Estimates, from a fitted model

ML-estimated average atomic volume [Å³]:
H11IN2O3, 9.92
H2O9Si3Ti, 11.73
ClGe2O8Y3, 14.23
Ga4KNd3, 26.5
Yb2Bi5F21, 13.82
As2NiRu6, 13.65
La2.27Cd0.73Te4, 32.1
Y7Ag9Se13, 24.0
K3PbTe4, 37.8
CdLu2, 25.9
Ca17Fe3O7, 23.5
H12N2Nb4O19P4, 11.11
B2Ru3Zr, 12.30
EuNiSn3, 23.6
CsSn2N5, 17.99
Cd3Cl8Na2, 25.0
CsDyH2C2TeO9, 13.86
Fe3Ge3Ni2O12, 10.47
ScAuTl, 20.8
ClHo21Te34Tl6, 32.9
BrC8O8Sc, 16.68
Au21Sn4Zr12, 19.03
In2Li4O21Si8, 11.85
Sr2IB5O9, 13.07